Approximate values from a learned model for known or invented materials (not calculations).

cubic SrF2(111) on Y3AlO6(110) (Cmc21) was studied in ML-r²SCAN+rVV10 (remark: this method failed a lab check), where its ideal work of separation equals 0.97 J m-2.
C2/m NbSb2(001) on F-43m InP(110) was studied in ML-r²SCAN+rVV10 (remark: this method failed a lab check), where its ideal work of separation equals 1.89 J m-2.
cubic ScF3(110) on tetragonal AgInSe2(110) was studied in ML-r²SCAN+rVV10 (remark: this method failed a lab check), where its ideal work of separation equals 0.74 J m-2.
Within ML-r²SCAN+rVV10, hexagonal Co(0001) on rhombohedral AlF3(01-12) (remark: this method failed a lab check) is found to have an ideal work of separation of 0.40 J m-2.
Within ML-r²SCAN+rVV10, Fm-3m NbN(100) on Cmcm Ta3N5(110) (remark: this method failed a lab check) is found to have an ideal work of separation of 1.93 J m-2.
Within ML-r²SCAN+rVV10, Fm-3m Au(100) on I-42d AgGaSe2(101) (remark: this method failed a lab check) is found to have an ideal work of separation of 1.17 J m-2.
Within ML-r²SCAN+rVV10, trigonal MgI2(0001) on tetragonal K2HgO2(110) (remark: this method failed a lab check) is found to have an ideal work of separation of 0.20 J m-2.
Within ML-r²SCAN+rVV10, monoclinic BiO2(100) on B2 PrMg(100) (remark: this method failed a lab check) is found to have an ideal work of separation of 5.08 J m-2.